Rough figures, taken from calculations and perturbed at random.

Using approximate hybrid DFT (HSE06), we find that the binding energy (positive if they attract) (between neutral defects) for the lithium-sodium pair (Li_Mg–Na_Mg) in magnesium oxide (Fm3̄m, #225) is about 0.38 eV.
Here the binding energy (positive if they attract) (S_C(+1) + Ti_Si(0) → S_C–Ti_Si(+1)) for the sulfur-titanium pair (S_C–Ti_Si) in 4H-silicon carbide is given by approximate DFT (r2SCAN) as about 0.98 eV.
The predicted binding energy (positive if they attract) (between neutral defects) for the tin-tungsten pair (Sn_In–W_In) in IGZO (P2/m, #10, ordered mixed crystal), using approximate hybrid DFT (HSE06), is about -0.4 eV.
Note that the approximate hybrid DFT (HSE06) shift of the band offsets (Si0.5Ge0.5 less Si) for C_Ge or C_Si at the Si₀.₅Ge₀.₅/Si(110) interface (at a coverage of 1.19 × 10¹⁴ atoms cm⁻²) (remark: the alloy is an ordered stand-in) is about -0.01 eV.
Approximate hybrid DFT (HSE06) | Hf on Ge's site next to Hf on Ge's site in α-quartz GeO2 (P3121) | binding energy (positive if they attract) (between neutral defects) | about -0.11 eV
The entry for Ba on Hf's site next to Si on Hf's site in monoclinic HfO2 (P21/c) (remark: the host may rearrange around Ba_Hf–Si_Hf(0); the host may rearrange around Ba_Hf(0)) records the approximate hybrid DFT (HSE06) binding energy (positive if they attract) (between neutral defects) as 1.99 eV.
